These calculated values have been blurred a little, so none is exact

Compound & Space group & System & Functional & Remark & Result \\
\hline
wurtzite ZnO & P63mc & Ag on Zn's site next to F on O's site & approximate hybrid DFT (HSE06) & - & binding energy of the complex for Ag_Zn⁻ + F_O⁺ → (Ag_Zn-F_O)⁰ (positive = bound) 0.4 eV \\
wurtzite beryllia & P63mc & vacancy–fluorine defect pair (V_Be–F_O) & approximate hybrid DFT (HSE06) & - & binding energy of the complex for F_O⁻ + V_Be²⁻ → (F_O-V_Be)³⁻ (positive = bound) -0.22 eV \\
4H-silicon carbide & - & nitrogen–titanium defect pair (N_i–Ti_Si) & approximate hybrid DFT (HSE06) & Ti_Si–N_i can rearrange into a lower defect; N_i can rearrange into a lower defect & binding energy of the complex for Ti_Si⁰ + N_i⁰ → (Ti_Si-N_i)⁰ (positive = bound) 0.8 eV \\
wurtzite GaN & P63mc & P on N's site next to Si on Ga's site & approximate hybrid DFT (HSE06) & - & binding energy of the complex for P_N⁰ + Si_Ga⁺ → (P_N-Si_Ga)⁺ (positive = bound) -0.2 eV \\
2H-molybdenum(IV) sulfide & - & phosphorus–niobium defect pair (P_S–Nb_Mo) & approximate hybrid DFT (HSE06) & - & binding energy of the complex for E_F at midgap (positive = bound) -0.66 eV \\
h-boron nitride & - & vacancy–beryllium defect pair (V_N–Be_B) & approximate hybrid DFT (HSE06) & - & binding energy of the complex for E_F at midgap (positive = bound) 3.11 eV \\
zircon-type hafnium orthosilicate & - & vacancy–vacancy defect pair (V_O–V_O) & approximate hybrid DFT (HSE06) & - & binding energy of the complex for V_O⁰ + V_O⁺ → (V_O-V_O)⁺ (positive = bound) 1.49 eV \\
monoclinic zirconium oxide & P21/c & germanium–calcium defect pair (Ge_Zr–Ca_Zr) & approximate hybrid DFT (HSE06) & the host may rearrange around Ca_Zr–Ge_Zr(0); the host may rearrange around Ca_Zr(0) & binding energy of the complex for neutral pair from neutral constituents (positive = bound) 1.2 eV \\
silicon & - & antimony–indium defect pair (Sb_Si–In_Si) & approximate hybrid DFT (HSE06) & - & binding energy of the complex for In_Si⁻ + Sb_Si⁺ → (In_Si-Sb_Si)⁰ (positive = bound) 0.55 eV \\
HfZrO4 & Pc & Ga on Hf's site next to Y on Hf's site, an ordered alloy & approximate hybrid DFT (HSE06) & - & binding energy of the complex for E_F at midgap (positive = bound) -0.26 eV \\
alpha-quartz GeO2 & P3121 & Hf on Ge's site next to Y on Ge's site & approximate hybrid DFT (HSE06) & the host may rearrange around Hf_Ge–Y_Ge(+2); Y_Ge can rearrange into a lower defect; the host may rearrange around Y_Ge(+2); a lower state of Y_Ge(+2) may be missing & binding energy of the complex for Hf_Ge⁰ + Y_Ge²⁺ → (Hf_Ge-Y_Ge)²⁺ (positive = bound) 0.19 eV \\
alpha-quartz silicon dioxide & P3221 & carbon–boron defect pair (C_O–B_Si) & approximate hybrid DFT (HSE06) & - & binding energy of the complex for B_Si⁻ + C_O⁻ → (B_Si-C_O)²⁻ (positive = bound) -0.92 eV \\
α-stannous oxide & P4/nmm & hydrogen–gallium defect pair (H_i–Ga_Sn) & approximate hybrid DFT (HSE06) & - & binding energy of the complex for neutral pair from neutral constituents (positive = bound) 2.4 eV \\
zircon (ZrSiO4) & - & vacancy–vacancy defect pair (V_Zr–V_O) & approximate hybrid DFT (HSE06) & the host may rearrange around v_O–v_Zr(+2); v_O–v_Zr(+2) may not be converged; the host may rearrange around v_Zr(0) & binding energy of the complex for V_O²⁺ + V_Zr⁰ → (V_O-V_Zr)²⁺ (positive = bound) 2.13 eV \\
monoclinic hafnium dioxide & P21/c & sulfur–niobium defect pair (S_O–Nb_Hf) & approximate hybrid DFT (HSE06) & a level of Nb_Hf–S_O may be missing & binding energy of the complex for Nb_Hf⁰ + S_O⁰ → (Nb_Hf-S_O)⁰ (positive = bound) -0.03 eV \\
α-aluminium oxide & R-3c & vacancy–nitrogen defect pair (V_Al–N_O) & approximate hybrid DFT (HSE06) & N_O–v_Al(+1) can rearrange into a lower defect; N_O–v_Al can rearrange into a lower defect; v_Al can rearrange into a lower defect & binding energy of the complex for N_O⁺ + V_Al⁰ → (N_O-V_Al)⁺ (positive = bound) 4.82 eV \\
rhombohedral LaAlO3 & R-3c & N on O's site next to a vacancy of Al & approximate hybrid DFT (HSE06) & - & binding energy of the complex for N_O³⁺ + V_Al²⁻ → (N_O-V_Al)⁺ (positive = bound) 5.33 eV \\
aluminum nitride & - & sulfur–carbon defect pair (S_N–C_N) & approximate hybrid DFT (HSE06) & C_N(+5) may not be converged & binding energy of the complex for E_F at the VBM (positive = bound) -1.01 eV \\
germanium & - & oxygen–bismuth defect pair (O_i–Bi_Ge) & approximate hybrid DFT (HSE06) & - & binding energy of the complex for Bi_Ge⁺ + O_i⁰ → (Bi_Ge-O_i)⁺ (positive = bound) 0.06 eV \\
fluorite calcium fluoride & - & oxygen–sodium defect pair (O_F–Na_Ca) & approximate hybrid DFT (HSE06) & the host may rearrange around Na_Ca–O_F(0) & binding energy of the complex for neutral pair from neutral constituents (positive = bound) 2.16 eV \\
dicopper oxide & Pn-3m & vacancy–sodium defect pair (V_O–Na_Cu) & approximate hybrid DFT (HSE06) & - & binding energy of the complex for neutral pair from neutral constituents (positive = bound) 0.08 eV \\
cubic yttrium(III) oxide & - & germanium–aluminum defect pair (Ge_Y–Al_Y) & approximate hybrid DFT (HSE06) & the host may rearrange around Al_Y–Ge_Y(+3) & binding energy of the complex for Al_Y²⁺ + Ge_Y⁺ → (Al_Y-Ge_Y)³⁺ (positive = bound) 0.41 eV \\
monoclinic gallia & - & titanium–sulfur defect pair (Ti_Ga–S_O) & approximate hybrid DFT (HSE06) & - & binding energy of the complex for S_O⁰ + Ti_Ga⁰ → (S_O-Ti_Ga)⁰ (positive = bound) -0.1 eV \\
β-silicon nitride & P63/m & oxygen–oxygen defect pair (O_i–O_N) & approximate hybrid DFT (HSE06) & the host may rearrange around O_N(0) & binding energy of the complex for neutral pair from neutral constituents (positive = bound) 3.89 eV \\
hexagonal lanthanum(III) oxide & P-3m1 & nitrogen–hafnium defect pair (N_O–Hf_La) & approximate hybrid DFT (HSE06) & a level of Hf_La(0) may be missing & binding energy of the complex for neutral pair from neutral constituents (positive = bound) 3.53 eV \\
IGZO & P2/m & fluorine–silicon defect pair (F_i–Si_Ga), compositionally ordered alloy & approximate hybrid DFT (HSE06) & Si_Ga–F_i(+2) can rearrange into a lower defect; Si_Ga–F_i can rearrange into a lower defect; the host may rearrange around Si_Ga–F_i(+2); F_i(+1) can rearrange into a lower defect; F_i can rearrange into a lower defect & binding energy of the complex for Si_Ga⁺ + F_i⁺ → (Si_Ga-F_i)²⁺ (positive = bound) -0.35 eV \\
zinc-blende InP & F-43m & O on P's site next to a vacancy of In & approximate hybrid DFT (HSE06) & O_P–v_In can rearrange into a lower defect; v_In(0) can rearrange into a lower defect; the host may rearrange around v_In(0); v_In can rearrange into a lower defect & binding energy of the complex for neutral pair from neutral constituents (positive = bound) 2.59 eV \\
2H-tungsten diselenide & - & rhenium–oxygen defect pair (Re_W–O_Se) & approximate hybrid DFT (HSE06) & the donor level of Re_W is probably too deep & binding energy of the complex for O_Se⁰ + Re_W⁰ → (O_Se-Re_W)⁰ (positive = bound) -0.3 eV \\
gallium(III) arsenide & - & sulfur–sulfur defect pair (S_As–S_As) & approximate hybrid DFT (HSE06) & - & binding energy of the complex for S_As⁺ + S_As⁺ → (S_As-S_As)²⁺ (positive = bound) -0.21 eV \\
2H-tungsten disulphide & P63/mmc & oxygen–molybdenum defect pair (O_S–Mo_W) & approximate hybrid DFT (HSE06) & - & binding energy of the complex for E_F at midgap (positive = bound) -0.31 eV \\
C & Fd-3m & Sn on C's site next to Sn on C's site & approximate hybrid DFT (HSE06) & Sn_C–Sn_C(+2) may not be converged & binding energy of the complex for Sn_C⁰ + Sn_C⁰ + 2 h⁺ → (Sn_C-Sn_C)²⁺ (positive = bound) -1.13 eV \\